Calculated results with some random noise added

Hf0.5Zr0.5O2 in hafnia's polar orthorhombic form, with Hf and Zr in alternate (001) planes, Mg_Hf-W_Hf pair
functional: approximate HSE06
0/-1 thermodynamic level (from VBM): 2.81 eV

orthorhombic Si2N2O, 1NN complex of a single H interstitial with F at a site normally held by O
functional: approximate HSE06
remark: the host may rearrange around F_O–H_i(0)
thermodynamic charge transition level (+2/0) from the valence band: 2.17 eV